# Surrogate-model predictions for real and hypothetical materials

[ML-r2SCAN+rVV10] monolayer HfS2 on Rh(111): energy per unit area to separate the interface into unrelaxed slabs = 1.64 J m-2
[ML-r2SCAN+rVV10 with HSE06 band edges] tetragonal SeO₂(100) on top of cubic Si(111): valence band offset of SeO₂ with respect to Si = -2.39 eV
[ML-HSE06 + spin-orbit coupling] junction between Zn₀.₀₆₂₅Cd₀.₄₃₇₅Mg₀.₅Se and AlP, strained to In₀.₇₅Ga₀.₂₅Sb (001) (remark: this method failed a lab check): valence band offset of Zn₀.₀₆₂₅Cd₀.₄₃₇₅Mg₀.₅Se with respect to AlP = -0.81 eV
[ML-r2SCAN] orthorhombic Cr1 O4 Pd1 in Cmmm: G = 101 GPa